ML-r2SCAN with HSE06's shift gives Si0.48Ba0.24Zr0.14Al0.14O1.69 glass (remark: a learned potential made the glass; this method failed a lab check) a predicted Tauc-plot optical bandgap of 5.9 eV. ML-r2SCAN+rVV10 with HSE06 band edges gives 1L MoSe2 in contact with ZrSiS (remark: this method failed a lab check) a ΦBn of 1.1 eV. ML-r2SCAN gives tetragonal Y2S4O15 (P-4n2) a hole effective mass mp* of 16 m_e. ML-HSE06 + SOC predicts that the interface of InxGa1−xAs (x = 0.6875) with In0.3125Al0.6875As0.625Sb0.375, (001) orientation, at the in-plane lattice constant of InP (remark: this method failed a lab check) has an Ec(second layer) - Ec(first layer) of 1.0 eV. ML-r2SCAN with HSE06 band edges predicts that the MgIn/O-terminated diamond(110) interface (remark: this method failed a lab check) has a ΦBn of 3.9 eV. ML-r2SCAN gives the (110) surface of tetragonal Ti4WGe5Sb5 (P4/nmm) a work function Φ of 4.4 eV. ML-r2SCAN gives the (110) surface of LaY3Sc4O10 (Imma) a specific surface energy of 1.1 J/m2. ML-HSE06 + SOC gives In0.875Ga0.125As0.4375P0.5625/In0.1875Al0.6875Ga0.125As on In0.3125Al0.25Ga0.4375As(110) (remark: this method failed a lab check) an Ev(first layer) - Ev(second layer) of 0.2 eV. ML-HSE06 on a learned potential's paths gives Sr migration by the vacancy mechanism in SrNi2Ga(PO4)3 (Imma) (charge: 2, path: the easiest) a migration energy of 2.0 eV. ML-r2SCAN+rVV10 gives trigonal Sc24Ag2Bi9Te16O3 (P-31m) a predicted Eg of 0.0 eV. ML-r2SCAN+rVV10 predicts that Al0.13Te0.16Se0.71 glass (remark: a learned potential made the glass) has a gravimetric density of 4.4 g/cm3. ML-r2SCAN gives the (100) surface of ZrVW (Imma) a specific surface energy of 2.7 J/m2. ML-HSE06 + SOC predicts that ZnSe0.6875Te0.3125/In0.25Al0.75As on GaAs0.9375Sb0.0625(110) (remark: this method failed a lab check) has an Ec(second layer) - Ec(first layer) of 0.0 eV. ML-r2SCAN+rVV10 gives rhombohedral InSbSe3 (R-3m) a predicted Eg of 0.2 eV. ML-r2SCAN gives rhombohedral SnP4O11 (R3) (at 300 K) a phonon thermal conductivity of the isotopically pure crystal of 1.0 W/mK. ML-r2SCAN+rVV10 predicts that CrTi2S4 (C2/m) has a plasma frequency ωp of 1.7 eV.